Estimated by a model fitted to DFT

{"formula": "ferroelectric orthorhombic HfO2", "case": "N_i–Ta_Hf complex", "xc": "ML-HSE06", "remark": "shallow levels aren't counted", "transition level above valence band (-3/-4) [eV]": 5.47}
{"formula": "alpha-Al2O3", "sg": "R-3c", "case": "Ga on Al's site next to Sn on Al's site", "xc": "ML-HSE06", "remark": "shallow levels aren't counted", "transition level above valence band (-1/-3) [eV]": 7.68}
{"formula": "Ga1 N1", "case": "Li_i–Br_N complex", "xc": "ML-HSE06", "remark": "shallow levels aren't counted", "transition level above valence band (+3/+1) [eV]": 2.42}
{"formula": "Hf1 O4 Zr1", "sg": "Pc, No. 7", "case": "Mg_Hf–Li_Zr complex, ordered mixed crystal", "xc": "ML-estimated HSE06", "remark": "shallow levels aren't counted", "transition level above valence band (-3/-5) [eV]": 2.16}
{"formula": "4H-SiC", "case": "F_i–B_Si complex", "xc": "surrogate HSE06", "remark": "shallow levels aren't counted", "transition level above valence band (0/-2) [eV]": 2.16}
{"formula": "rhombohedral LaAlO3", "sg": "R-3c, No. 167", "case": "Mg_Al–Ga_Al complex", "xc": "ML-estimated HSE06", "remark": "shallow levels aren't counted", "transition level above valence band (+1/0) [eV]": 0.3}
{"formula": "Al1 N1", "case": "Sc_Al–Mg_Al complex", "xc": "surrogate HSE06", "remark": "shallow levels aren't counted", "transition level above valence band (0/-1) [eV]": 0.72}
{"formula": "rutile (TiO2)", "case": "Fe_i–Li_Ti complex", "xc": "estimated HSE06", "remark": "shallow levels aren't counted", "transition level above valence band (-1/-2) [eV]": 2.17}